{"formula": "(100) cubic Ce3 O8 Zr1 surface", "sg": "Pm3̄m, no. 221", "xc": "ML-DFT-r2SCAN", "ionization potential [eV]": 6.3}
{"formula": "(1110) tetragonal Al2 Li1 P1 S2 surface", "sg": "I4̄m2, no. 119", "xc": "ML-DFT-r2SCAN", "ionization potential [eV]": 5.9}
{"formula": "(105) tetragonal Gd1 N1 O4 surface", "sg": "I4̄, no. 82", "xc": "ML-DFT-r2SCAN", "ionization potential [eV]": 7.4}
{"formula": "La2NiZrO6", "sg": "P21/c", "case": "(011) surface", "xc": "ML-DFT-r2SCAN", "ionization potential [eV]": 4.7}